potassium tantalate (110) covered by titanium aluminide (101)
functional: ML-r2SCAN+rVV10
remark: this method failed a lab check
work of separation: 1.64 J/m²